crystalline HfTi on amorphous HfO2 with 4.5 O/nm² between them by ML-r2SCAN (remark: a learned potential made the glass; this method failed a lab check) → effective work function of the metal on the dielectric 3.55 eV
tetragonal Zn2TeSe [I-42d], Te_Zn by ML-DD-RSH-CAM (remark: further charges may be stable) → charge-state transition level (+1/0) referenced to the VBM 0.95 eV
InSe(0001) (P-6m2) with an AgCoO2(10-12) overlayer by ML-r2SCAN+rVV10 with HSE06 band edges → valence band discontinuity ΔEv (positive if higher in AgCoO2) -0.39 eV
La2GeTe4 [Pbam] by ML-r2SCAN+rVV10 and HSE06 → electronic part of the relative permittivity (εel) 11.3
glassy Ge23Si18S34Te25 by ML-r2SCAN+D3 (remark: a learned potential made the glass) → formation energy per atom -0.25 eV per atom
VMo on amorphous Al2O3 by ML-r2SCAN (remark: a learned potential made the glass) → unrelaxed W_sep 2.56 J/m²
tetragonal Ga2Hg3TeS5 [P-42m] by ML-DD-RSH-CAM with spin-orbit coupling → estimated energy band gap 1.40 eV
tetragonal Ba2Ra4Sr3CrIn2O3 [P4/mmm] by ML-r2SCAN+rVV10 → plasma energy ħω_p 1.67 eV